Estimates, from a fitted model

Columns: ML-estimated energy gap [eV]; ML-estimated melting temperature T_m [K]
Zn2NCl0.53Br0.47, 3.18, 1321
Rb2Si2Te3S3O20, 4.48, 928
MgGeP2 (magnesium germanium diphosphide), 2.08, 1318
SrFeSeO, 1.53, 1672
Mg0.5Mn0.5CO2, 3.82, 1155
Na0.01Ag0.99Bi2Se3Cl, 0.78, 884
PbAl2S3.95N0.05, 2.78, 1308
Pd2IN (space group Pna21), 0.98, 1064
Li2S5, 2.36, 563
Li2TiMoO6, 3.18, 1278
Cu2H2S2O7, 3.26, 650
Na0.5GePb1.75O2Se2, 1.93, 1008
Tb2CuSbS10, 1.73, 1017
Li2Ir0.95Rh0.05O3, 0.31, 1309
Al0.63Ga0.37PO4, 7.54, 1220
K2Ga6Si3Te14 (space group P-3m1), 1.49, 890
CaTi1.15Si0.85O5, 3.78, 1670
Ca0.2Sr1.8MgSi2O7, 7.00, 1858
TaInSCl6, 2.91, 658
PbBi2O6, 1.74, 1212
Sm2MnSrO6, 2.07, 2192
TiIrP0.01Sb0.99, 1.91, 1990
NbGaNi2O6, 2.79, 1890
MgZn3.4Cd0.6S5, 3.56, 1627